{"compound": "tetragonal BiOF (001) on a rhombohedral KPrO2 (10-14) substrate", "method": "ML-r2SCAN+rVV10 with HSE06 band edges", "remark": "4f levels left out", "valence offset (film less substrate) [eV]": -1.48}
{"compound": "orthorhombic CsHg2 (011) surface", "space_group": "Imma", "method": "ML-r2SCAN", "work function [eV]": 2.13}
{"compound": "film of W5Si3 on Si (110)", "method": "ML-r2SCAN with HSE06 band edges", "remark": "this method failed a lab check", "electron barrier [eV]": 0.54}
{"compound": "amorphous Si85Y11Ti4 oxynitride with 38% N", "method": "ML-r2SCAN", "remark": "a learned potential made the glass", "predicted gap with tail states [eV]": 2.46}
{"compound": "Mo (110)/Hf-terminated SrHfO3 (010) (orthorhombic perovskite structure)", "method": "ML-r2SCAN+rVV10 with HSE06 band edges", "electron barrier [eV]": 1.94}
{"compound": "melt-quenched amorphous As-Se-P-In (22 at.% Se, 19 at.% P and 8 at.% In, balance As)", "method": "ML-r2SCAN with HSE06's shift", "remark": "a learned potential made the glass; this method failed a lab check", "predicted Tauc gap [eV]": 0.98}
{"compound": "C10H8O3", "space_group": "P-1", "method": "ML-r2SCAN+rVV10", "mean electron mass [electron masses]": 5.3}
{"compound": "triclinic C20H40PtN4O12", "space_group": "P-1", "method": "ML-r2SCAN+rVV10", "hole mass [m_e]": 16.9}